A fitted model's guesses for materials that may not exist:

Within ML-r2SCAN+rVV10, a monoclinic Sr₂Ru₃O₁₀(101̄)/monoclinic HfZrO₄(001) [ferroelectric hafnia (100)] stack (remark: this method failed a lab check) is found to have a separation work of 1.41 J/m2. a ThMoB₄(010) slab [Cmmm, orthorhombic] was studied in ML-DFT (r2SCAN), where its specific surface energy equals 2.30 J/m2.